# Neural-network predictions (not calculations)

When the Ca0.5Sr0.5HfO3–BaTiO3 heterointerface, pseudomorphic on Sr0.5Pb0.5ZrO3(001) is calculated with an ML model of a dielectric-dependent hybrid+SOC (remark: this method failed a lab check), the hole barrier from the first layer into the second is -0.9 eV.

When the BaSnO3–PbTiO3 heterointerface, pseudomorphic on Ca0.5Pb0.5Hf0.25Sn0.75O3(001) is calculated with an ML model of a dielectric-dependent hybrid+SOC (remark: this method failed a lab check), the hole barrier from the first layer into the second is -1.7 eV.

We ran an ML model of a dielectric-dependent hybrid+SOC on Ca0.5Pb0.5HfO3/BaSnO3 on SrHf0.5Sn0.5O3(001) (remark: this method failed a lab check) and found that its hole barrier from the first layer into the second is 1.6 eV.

When the Y0.5La0.5ScO3–Ba0.5Pb0.5Sn0.25Ti0.75O3 heterointerface, pseudomorphic on PrScO3(001) is calculated with an ML model of a dielectric-dependent hybrid+SOC (remark: this method failed a lab check), the hole barrier from the first layer into the second is -0.6 eV.

When La0.5Bi0.5Ga0.5Sc0.5O3/YInO3 on YInO3(001) is calculated with an ML model of a dielectric-dependent hybrid+SOC (remark: this method failed a lab check), the hole barrier from the first layer into the second is 0.5 eV.

We ran an ML model of a dielectric-dependent hybrid+SOC on β-AlGaO3/β-Al1.5Ga0.5O3 on β-Ga2O3(010) (remark: this method failed a lab check) and found that its hole barrier from the first layer into the second is 0.1 eV.

We ran an ML model of a dielectric-dependent hybrid+SOC on K0.5Ag0.5NbO3/KTa0.5Nb0.5O3 on NaSbO3(001) (remark: this method failed a lab check) and found that its hole barrier from the first layer into the second is 0.8 eV.

When the β-Ga2O3–β-Ga0.5Al1.5O3 heterointerface, pseudomorphic on β-Al0.75In0.5Ga0.75O3(010) is calculated with an ML model of a dielectric-dependent hybrid+SOC (remark: this method failed a lab check), the hole barrier from the first layer into the second is 0.2 eV.

When β-Al0.25In0.5Ga1.25O3/β-AlIn0.25Ga0.75O3 on β-Al0.5Ga1.5O3(001) is calculated with an ML model of a dielectric-dependent hybrid+SOC (remark: this method failed a lab check), the hole barrier from the first layer into the second is 0.4 eV.

When the AgTaO3–Sr0.5Ba0.5TiO3 heterointerface, pseudomorphic on LaGaO3(001) is calculated with an ML model of a dielectric-dependent hybrid+SOC (remark: this method failed a lab check), the hole barrier from the first layer into the second is 0.3 eV.

We ran an ML model of a dielectric-dependent hybrid+SOC on the La0.5Bi0.5Al0.25Sc0.75O3–NaNbO3 heterointerface, pseudomorphic on Sr0.5Pb0.5TiO3(001) (remark: this method failed a lab check) and found that its hole barrier from the first layer into the second is 0.8 eV.

When the YInO3–LaScO3 heterointerface, pseudomorphic on Y0.5Bi0.5Ga0.75Lu0.25O3(001) is calculated with an ML model of a dielectric-dependent hybrid+SOC (remark: this method failed a lab check), the hole barrier from the first layer into the second is 0.2 eV.